About these data: all values are estimated by a machine-learned model of the named method and are neither calculated nor measured. Some random noise has been added.

The ML-r2SCAN prediction for the segregation energy (best interface site versus semiconductor bulk, negative values favour pile-up) of an interstitial Al atom at the plane of contact between Cr3Si and SiGe(110) (remark: an idealized interface) is -2.8 eV.
ML-r2SCAN | one Zr atom in an interstitial position sitting between the amorphous CaO film and the Si(001) surface (remark: an idealized interface; a learned potential made the glass) | solute segregation energy (energy with the dopant at its preferred interface site less that with it in the semiconductor) | -4.4 eV
In the ML-r2SCAN description of Ni(111)/ZrO2(101) (tetragonal zirconia structure) with 4.4e14 atoms/cm² of Zr between film and substrate (remark: not checked against measurements), the relaxed separation work is 1.4 J/m2.
We report the ML-HSE06 interstitial detachment energy (cost of moving the added interstitial far from the cluster, all species neutral) for the defect in germanium made by adding O at an interstitial site to the Si4V complex as about 2.9 eV.
[ML-HSE06] The association energy (energy released on pairing, with all species neutral) for monolayer WSe2 containing Sn substituting for W and an added Ru atom on top of the layer as nearest neighbours is about 3.0 eV.
Turning to an interstitial Mo atom at the interface of Si(001) with an overlayer of amorphous Ba0.8La0.2O1.1 (remark: an idealized interface; a learned potential made the glass), the ML-r2SCAN segregation energy (negative when the best interface site is more stable than a site inside the semiconductor) amounts to -0.9 eV.
The ML-HSE06 prediction for the complex binding energy (sum of the two neutral formation energies minus that of the neutral pair) of silicon with Na occupying one Si site sitting right next to Cd at a site normally held by Si is 1.8 eV.
For the product of interstitial Zr falling into the V_Ge defect in SiGe (F-43m), we find the ML-HSE06 binding energy (energy released when two neutral defects form a neutral pair) to be about 2.3 eV.
What does ML-r2SCAN give for the work of separation after relaxation of Pt(111) in contact with La-ended La2SiO5(010) (X1 oxyorthosilicate structure) across an interface containing 3.2 atoms/nm² of O (remark: not checked against measurements)? 0.9 J/m2.
The ML-HSE06 pair binding energy (neutral charge states, negative if unbound) for a defect pair in SiGe (F-43m) with a single Cr atom replacing Si next to substitutional Be on the Si site is about 0.3 eV.
With exchange and correlation described by ML-r2SCAN, the relaxed work of separation for the Sb(0001)-on-TaSi2(10-11) (C40 structure) interface carrying N at a dose of 1.3e15 cm^-2 (remark: not checked against measurements) is about 0.3 J/m2.
Density functional theory with ML-r2SCAN puts the relaxed interfacial work of separation for the Co(0001)/ZrO2(001) (tetragonal zirconia structure) interface with Al at an areal density of 7.0 nm^-2 (remark: not checked against measurements) at about 1.48 J/m2.
